Rough figures, taken from calculations and perturbed at random.

For F-43m ZnSe(110) on Pnma NdRhO3(001) (remark: 4f levels left out), the approximate r²SCAN+rVV10 with HSE06 band edges conduction band offset ΔE_c (positive if lower in the substrate) is -0.15 eV.
Here the conduction band offset ΔE_c (positive if lower in the substrate) for a BaMoO₄(001)/Ge(100) junction is given by approximate r²SCAN+rVV10 with HSE06 band edges as 0.24 eV.
Based on approximate r²SCAN+rVV10 with HSE06 band edges, the conduction band offset ΔE_c (positive if lower in the substrate) for F-43m InP(110) on P21 Te2O5(001) is estimated at 0.08 eV.
For reference, the approximate r²SCAN+rVV10 with HSE06 band edges conduction band offset ΔE_c (positive if lower in the substrate) for a BeSe(111)A/HfS₂(0001) junction is about 2.2 eV.
If you need the conduction band offset ΔE_c (positive if lower in the substrate) for a t-ZrO₂(100)/Sr₂B₂O₅(101) junction, approximate r²SCAN+rVV10 with HSE06 band edges gives about -0.25 eV.
At the approximate r²SCAN+rVV10 with HSE06 band edges level, the conduction band offset ΔE_c (positive if lower in the substrate) for an AlTaO₄(010)/SrCaSi(100) junction is about -0.13 eV.
The approximate r²SCAN+rVV10 with HSE06 band edges data give the conduction band offset ΔE_c (positive if lower in the substrate) for P-3m1 CaCd2Sb2(0001) on P63/mmc InSe(0001) as about 1.2 eV.
Next is F-43m BN(110) on Pnma P2O5(100), where approximate r²SCAN+rVV10 with HSE06 band edges puts the conduction band offset ΔE_c (positive if lower in the substrate) at 1.91 eV.
Note that the approximate r²SCAN+rVV10 with HSE06 band edges conduction band offset ΔE_c (positive if lower in the substrate) for R-3c CaCO3(10-14) on P3121 GaPO4(0001) is about 2.0 eV.
